C2/m TaAs2(20-1)/P4_12_12 TeO2(100)
functional: ML-r2SCAN+rVV10
remark: this method failed a lab check
work of separation: 0.69 J/m²

Hf7SiO16 in Pc, (011)-oriented surface
functional: ML-DFT-r2SCAN
surface energy: 1.40 J/m2

La6(NH2)2Pb5 in P2_1/c, (100)-oriented surface
functional: ML-DFT-r2SCAN
adsorption energy of OH by r2SCAN: -1.50 eV

double-layer Ti2BiTe2
functional: ML-r2SCAN+rVV10
remark: this method failed a lab check
work of separation: 0.376 J/m²

MgHgS2 in Pna2_1, lithium on the mercury site (Li_Hg)
functional: an ML model of the study of a defect (r2SCAN, against HSE06's band edges, with one trapped carrier's self-interaction removed)
remark: further charges may be stable
defect's formation energy in mid-gap, under the growth that favours it: 0.34 eV

Ti3Ag3SbRh2 in P-42m
functional: ML-DFT-r2SCAN
remark: without LO-TO splitting
highest zone-center phonon frequency: 252 cm-1

Fe(110) on SiC(110) (zinc blende structure)
functional: ML-r2SCAN+rVV10 with HSE06 band edges
electron barrier: 0.49 eV

IrTa3C4 in Pm-3m
functional: ML-DFT-r2SCAN
phonon-limited resistivity at 300 K: 33.0 μΩ cm

NaCaO2 in C2/m, (10-1)-oriented surface
functional: ML-r2SCAN+U
ionization energy: 4.33 eV

La2S3O12 in C2/c, at 300 K
functional: ML-DFT-r2SCAN
isotopically pure lattice thermal conductivity: 1.14 W/(m K)

Sr4Ga3Ge in Pmm2
functional: ML-r2SCAN+rVV10
shear modulus: 24.1 GPa

MgSnN2 in P3m1, neutral vacancy on the nitrogen sublattice (V_N), under nitrogen-rich conditions
functional: ML-DFT-r2SCAN
formation energy: 2.06 eV

a-ZrO2 with a Co3Ir metal gate, interfacial oxygen 2 nm⁻²
functional: ML-DFT-r2SCAN
remark: a learned potential made the glass; this method failed a lab check
effective work function: 4.73 eV

CeCdCl6 in C2/m, (103)-oriented surface, from the bulk band edges
functional: ML-DFT-HSE06
ionization energy: 8.66 eV

amorphous Ta-Al-Sr-Si-O (cation ratio Ta:Al:Sr:Si = 43:42:13:2)
functional: ML-DFT-HSE06
remark: a learned potential made the glass
predicted gap with tail states: 5.04 eV

Pd(111) on TaN-ended Ta2N(11−21) (ε-Fe2N structure)
functional: ML-r2SCAN+rVV10
remark: this method failed a lab check
work of separation: 4.59 J/m²